Provenance: each value below was estimated by a machine-learned model emulating the named method, and none was calculated or measured. Some random noise has been added.

Going by ML-estimated r²SCAN, the bulk-to-interface segregation energy for one magnesium atom in place of a host Si atom at the junction of ZrC and Si(110) (remark: an idealized interface) should be about -3.29 eV.
With exchange and correlation described by ML-estimated HSE06, the stepwise interstitial binding energy for the W_i defect bound to a complex of one vacancy and four Zn on adjoining lattice sites in diamond cubic Si (Fd-3m) (remark: all defects neutral) is 1.7 eV.
At the ML-estimated HSE06 level, the binding energy (> 0 is attractive) for neutral pair from neutral constituents for the F-Be pair (F_Si–Be_Ge) in zinc-blende GeSi (alloy in an ordered configuration) is about 2.06 eV.
[ML-estimated r²SCAN] The interfacial segregation energy for an extra scandium atom between lattice sites at the Ge(001) face beneath a layer of Hf₅Sn₃ (relaxed from COD 1523285) (remark: an idealized interface) is about -3.2 eV.
If you need the E_bind for neutral pair from neutral constituents (energy released on pairing) for a vacancy of Te next to interstitial Na in ZnTe (F-43m), ML-estimated HSE06 gives about 1.0 eV.
ML-estimated HSE06 binding energy of the complex for neutral pair from neutral constituents (isolated defects minus complex) for a Pt–Au defect pair (Pt_Si–Au_Ge) in zinc-blende Si₀.₅Ge₀.₅ (ordered alloy phase): about 0.64 eV.
For the W_i defect at the interface of LaGe on SiGe(001) (remark: an idealized interface), the ML-estimated r²SCAN segregation energy (dopant energy at the best interface site minus that inside the semiconductor) is -1.64 eV.
In ML-estimated r²SCAN, the relaxed interfacial work of separation associated with an interface holding oxygen at an areal density of 2.6 nm^-2 between Sn(100) and MoN(0001) (remark: not checked against measurements) is 1.05 J/m².
